# Machine-learning estimates (not simulated directly)

ML-DFT-r2SCAN run on La2 Mg4 Zn5 in Fmmm finished: T_vis of a 10 nm film = 23 %
ML-DFT-r2SCAN run on CuMnCr4S8 in F-43m finished: T_vis of a 10 nm film = 48 %